Learned estimates of DFT results for materials that may not exist (not simulated directly)

Calculations on amorphous Y49Si46B5 oxide with ML-r2SCAN+rVV10 (remark: a learned potential made the glass) yield a volumetric mass density of 3.90 g/cm^3.
With ML-r2SCAN meta-GGA, we obtain for the IrSn–N-terminated diamond(001) interface an energy per unit interface area of 3.83 J m-2.
Calculations on monoclinic Ca2YTaAl6 (P21/c) with ML-r2SCAN+rVV10 yield a shear modulus of elasticity of 46.8 GPa.
With ML-r2SCAN meta-GGA, we obtain for monoclinic ordered TiRhSb0.5As0.5 (Pm) an effective hole mass of 0.92 m_0.
With ML-r2SCAN meta-GGA, we obtain for a tetragonal Zr8ON4(100) slab (P-4m2) a γ_surf of 1.62 J m-2.
Calculations on interstitial Cu in Ta2WO8 (Cmmm) with an ML model of the study of a defect (r2SCAN, against HSE06's band edges) (remark: further charges may be stable) yield a mid-gap defect formation energy in the most favourable chemical-potential limit of -0.97 eV.
Calculations on an orthorhombic YPd5In(010) slab (Cmmm) with ML-r2SCAN meta-GGA yield a workfunction of 4.39 eV.
Calculations on trigonal K2ZrAs2O6 (P-3m1) with ML-r2SCAN meta-GGA yield an E_form of -2.23 eV/atom.
Calculations on amorphous Ni84Hf16 oxide with ML-r2SCAN+rVV10 (remark: a learned potential made the glass) yield a Young's modulus of 114 GPa.
Calculations on LiNbF6 (R-3) with ML-r2SCAN meta-GGA yield an ε(0) of 6.44.
Calculations on a monoclinic SnMg5O6(131) slab (C2/m) with ML-r2SCAN+U+rVV10 yield a γ_surf of 0.77 J m-2.
With ML-HSE06 hybrid DFT, we obtain for amorphous La-Ge-Mg-O-N (cation ratio La:Ge:Mg = 60:35:5, N/(N+O) = 0.4) (remark: a learned potential made the glass) an estimated gap with tail states of 3.46 eV.
With ML-r2SCAN+rVV10, we obtain for orthorhombic Tl2TiS4 (Pbca) a m_e* of 2.01 m_0.
With an ML model of a dielectric-dependent hybrid + SOC, we obtain for the LaAlxLu1−xO3 (x = 0.25)/BaxPb1−xSnO3 (x = 0.5) interface (substrate: BaTiO3(001)) (remark: this method failed a lab check) a band offset VBM(LaAl0.25Lu0.75O3) − VBM(Ba0.5Pb0.5SnO3) of 0.50 eV.
Calculations on an orthorhombic In2Mo3O12(101) slab (Pbcn) with ML-r2SCAN meta-GGA yield a γ_surf of 0.50 J m-2.
Calculations on Fe vacancy (V_Fe) diffusion in hexagonal YFe2Si (P6222) (path: the easiest) with ML-r2SCAN on a learned potential's paths yield a migration energy of 1.09 eV.
Calculations on amorphous Si-Al-Sr-O-N (cation ratio Si:Al:Sr = 53:39:8, N/(N+O) = 0.08) with an ML model of a learned potential yield a volumetric mass density of 2.70 g/cm^3.
With ML-r2SCAN meta-GGA, we obtain for monoclinic ThMg4Ti5SiO18 (Cc) an effective hole mass of 7.3 m_0.
With ML-r2SCAN+rVV10 with HSE06 band edges, we obtain for the lead(110)–monolayer indium monoselenide interface (remark: this method failed a lab check) an electron Schottky barrier of 0.13 eV.
Calculations on monoclinic Sr6Ca2MgN6 (P21/m) with ML-r2SCAN meta-GGA yield an average linear thermal expansion coefficient at 300 K of 12.2 ×10⁻⁶ K⁻¹.
Calculations on the yttrium scandate/barium titanate interface (substrate: PbSnO3(001)) with an ML model of a dielectric-dependent hybrid + SOC (remark: this method failed a lab check) yield a band offset CBM(BaTiO3) − CBM(YScO3) of -3.02 eV.
With ML-HSE06+D3, we obtain for the neutral Te vacancy (V_Te) in orthorhombic Sr3Bi2Te6 (Cmcm) (Te-rich growth conditions) a defect formation energy of 1.98 eV.
With ML-G0W0 with spin-orbit coupling, we obtain for monoclinic BaInF5 (C2/c) an estimated band gap of 9.28 eV.
With ML-r2SCAN meta-GGA, we obtain for a cubic SrLaAlSiO6(210) slab (F-43m) a γ_surf of 1.52 J m-2.
With ML-r2SCAN+rVV10, we obtain for a film of Ibam Ba2ZnAs2(110) on P63/mmc boron nitride (0001) (remark: this method failed a lab check) an ideal work of separation of 0.27 J m-2.
With an ML model of the study of a defect (r2SCAN+rVV10, against HSE06's band edges), we obtain for the F interstitial (F_i) in orthorhombic Sr3PdAs2 (Pnma) (remark: further charges may be stable) a mid-gap defect formation energy in the most favourable chemical-potential limit of 0.76 eV.
With ML-r2SCAN meta-GGA, we obtain for a SbIn/amorphous alumina gate stack (remark: a learned potential made the glass; this method failed a lab check) an effective work function of the metal on the dielectric of 4.19 eV.
Calculations on the zinc selenide/ZnS1−xSex (x = 0.875) interface (substrate: InP(110)) with ML-HSE06 + SOC (remark: this method failed a lab check) yield a band offset CBM(ZnS0.125Se0.875) − CBM(ZnSe) of -0.01 eV.
With ML-HSE06 + SOC, we obtain for the magnesium selenide/GaAs1−xPx (x = 0.375) interface (substrate: GaAs(001)) (remark: this method failed a lab check) a band offset VBM(MgSe) − VBM(GaAs0.625P0.375) of -1.65 eV.
Calculations on monoclinic Ca10As2S7 (C2/m) with ML-r2SCAN meta-GGA (remark: without LO-TO splitting) yield a highest phonon wavenumber at q = 0 (without LO–TO splitting) of 298 1/cm.
Calculations on triclinic Hf5ZnRh2S8O6 (P-1) with ML-r2SCAN meta-GGA (remark: without LO-TO splitting) yield a highest phonon wavenumber at q = 0 (without LO–TO splitting) of 646 1/cm.
Calculations on the potassium bromide (001) (rock salt type)–barium(110) interface with ML-r2SCAN+rVV10 with HSE06 band edges yield an electron Schottky barrier of 0.51 eV.